Estimates, from a fitted model

Columns: ML-estimated formation energy [eV/at.]; ML-estimated bulk modulus [GPa]; ML-estimated Debye temperature Θ_D [kelvins]; ML-estimated thermal conductivity [W/(cm K)]
Ga4Nd is -0.51 76 293 0.20
cesium tetrahydroaluminate is -0.31 9.1 189 0.022
MgSb2H24S18 is -0.29 11.8 217 0.013
Fe4K9S18Sb5 is -0.90 23.0 211 0.013
HoPt is -1.19 119 209 0.31
CeGa3O6 is -2.64 136 454 0.037
caesium selenide is -1.32 13.8 114 0.0078
GaN2 is -0.08 227 701 0.35
Co3Sc is -0.27 141 358 0.25
Li3Sn is -0.40 27.9 340 0.19
CrCsO2 is -2.07 64 291 0.027
Sr2NI0.9Cl0.1 is -1.37 48.1 239 0.016
Te3Pd4 is -0.40 96 215 0.17
HfAl0.9Zn2.1 is -0.40 109 365 0.46
CeAgF4 is -3.36 80 284 0.014
Gd2Ni2O5 is -2.63 157 399 0.031
tin ditelluride is -0.21 29.0 153 0.017
Fe6Ho2Ni2O9 is -1.95 142 385 0.030
FeSb2Se4 is -0.30 32.1 176 0.013
GeCr4Te7 is -0.35 40.7 209 0.015
Mn5Ir is -0.17 129 390 0.13
K2ZrN2 is -0.90 54 321 0.036
Ge7Ni3 is -0.19 124 341 0.34
Al3Cs is -0.10 32.6 263 0.12
MnSc is -0.16 76 377 0.24
Al2Ni is -0.47 122 491 0.9
CoIr2O4 is -0.95 211 345 0.09
HoTe0.4Se0.6I is -1.74 24.1 151 0.014
Li4.926K11.494Si4 is -0.12 11.3 203 0.012
Cl6Cs2KNd is -2.48 17.6 164 0.0071
dipotassium diselenide is -1.10 18.3 188 0.011
Cu2F10Ge3IRb is -2.10 24.2 206 0.008